The numbers that follow are not calculations or measurements: all are machine-learned estimates of what the specified method would give. Some random noise has been added.

We consider the Cr_W substitutional defect and Te on the Se sublattice on neighbouring sites in bulk 2H-WSe2, for which the surrogate HSE06 pairing energy (isolated neutral defects minus neutral pair, positive if bound) is about 0.6 eV.
Within surrogate r2SCAN+rVV10, the relaxed work of separation for the Ag(111)/HfO2(111) (baddeleyite structure) interface after the addition of 4.1 atoms/nm² of Cr (remark: this method failed a lab check: a work of adhesion's change between two substrates) comes to 1.1 J/m2.
With surrogate HSE06, the defect binding energy (pair and separate parts all uncharged, positive means bound) for the Cl-on-Ge substitution paired with substitutional As at nearest-neighbour distance in Ge is about 1.0 eV.
The surrogate r2SCAN functional places the film-substrate work of separation (including relaxation, with the impurity remaining on the surface where it is more stable) for the Ni(001)-on-LiTaO3(11-20) (lithium niobate structure) interface carrying O at 9.8 atoms per nm² (remark: not checked against measurements) at about 0.7 J/m2.
The surrogate r2SCAN result for the best-site segregation energy (interface minus semiconductor interior) of interstitial Na at the buried interface of ZrSi (FeB type)-covered Ge(111) (remark: an idealized interface) is -1.5 eV.
Surrogate r2SCAN puts the solute segregation energy (energy with the dopant at its preferred interface site less that with it in the semiconductor) for HfGe2 on Si(001) with the As_Si substitutional defect at the interface (remark: an idealized interface) at -0.8 eV.
Applied to C at an interstitial site added to a vacant site bordered by two Ga in substitutional positions in Si, surrogate HSE06 gives the interstitial detachment energy (cost of moving the added interstitial far from the cluster, all species neutral) as 5.04 eV.
Method: surrogate HSE06; property: defect-pair binding energy; structure: a single Sb atom replacing W and the vanadium adatom side by side in monolayer WS2 (remark: all defects neutral); value: 3.48 eV.
With the surrogate r2SCAN+rVV10 functional, the relaxed film-substrate work of separation for the Ir(001)/rock salt-type TiN(001) stack with Ti at an areal density of 5.0 nm^-2 between the layers (remark: this method has passed no lab check, and failed one on pairs that react) works out to 3.2 J/m².
If surrogate r2SCAN is used for substitutional Ge on the Si site placed at the ScGa3-on-Si(110) interface (remark: an idealized interface), the resulting bulk-to-interface transfer energy (dopant energy at the best interface site minus that in the semiconductor) is 0.1 eV.
Based on surrogate r2SCAN, the solute segregation energy (energy with the dopant at its preferred interface site less that with it in the semiconductor) for the Na interstitial at the boundary between Si(111) and a film of Pd (remark: an idealized interface) is estimated at -1.5 eV.
The interface segregation energy (referenced to the dopant inside the semiconductor, negative if the best interface site attracts it) that surrogate r2SCAN assigns to Ge substituting for Si at the Ir2Si/Si(111) interface (remark: an idealized interface) is -0.4 eV.
Surrogate r2SCAN puts the relaxed work of separation (impurity left on the energetically preferred surface) for the Ni(111)/Hf-ended SrHfO3(010) (orthorhombic perovskite structure) interface after the addition of S at 5.0 atoms per nm² (remark: not checked against measurements) at about 0.1 J/m2.
If you need the separation energy per unit area (after relaxation, impurity kept on the side that minimizes the energy) for the Mg(0001)-on-LiF(110) (rock salt structure) interface carrying a sheet density of 1.2e15 Si atoms per cm² (remark: this method failed a lab check: a work of adhesion's change between two substrates), surrogate r2SCAN+rVV10 gives 0.5 J/m2.
